Cs₂LaPaS₄ (Imm2, no. 44) was studied in ML-r2SCAN+rVV10, where its elastic stiffness C12 equals 21 GPa.
Within ML-r2SCAN meta-GGA, Mn3Rh5 (Cmmm) is found to have an elastic stiffness C12 of 153 GPa.